Values estimated by a neural network for known or invented materials

amorphous SiB₀.₂₇₃C₀.₂₉₅N₀.₇₀₅ (mass density 2.865 g cm⁻³)
functional: ML-r2SCAN+rVV10
remark: a learned potential made the glass
elastic modulus: 251 GPa

Hf₃Re₂N₄ (10-17) in P6₃/mmc
functional: ML-GGA-PBEsol
work function: 3.82 eV